Ti3Rh2Ir(1 0 2) surface [#123] | ML-DFT-PBEsol | work function φ: 4.19 eV
Co2Ge2SiB6(1 1 1) surface [#65] | ML-DFT-PBEsol | work function φ: 4.72 eV
Y4SnTe4 [C2/m], (311) surface | ML-r2SCAN+rVV10 | work function φ: 4.20 eV
Sr3ZnIn2(2 0 1) surface [#65] | ML-DFT-PBEsol | work function φ: 2.95 eV
Ca2PtFeN2(1 1 2) surface [#136] | ML-DFT-PBEsol | work function φ: 3.32 eV
La4CoNi2(1 1 -1) surface [#12] | ML-DFT-r2SCAN | work function φ: 2.52 eV
Si2Zn3(0 1 0) surface [#63] | ML-DFT-r2SCAN | work function φ: 4.45 eV
La4Mg3Fe(2 0 3) surface [#123] | ML-DFT-r2SCAN | work function φ: 2.97 eV